Learned estimates of DFT results for real and hypothetical materials (not simulated directly):

- Ce9Al5S21(20-25) slab (R3, rhombohedral): ML-r2SCAN meta-GGA surface energy σ 0.67 J/m²
- MoW3 (Pm-3n), (221) surface: ML-r2SCAN meta-GGA surface energy σ 3.63 J/m²
- Ba2NiSn2(010) slab (C2/m, monoclinic): ML-r2SCAN meta-GGA surface energy σ 0.60 J/m²
- PtAg2Au6 (C2/m), (201) surface: ML-r2SCAN meta-GGA surface energy σ 1.04 J/m²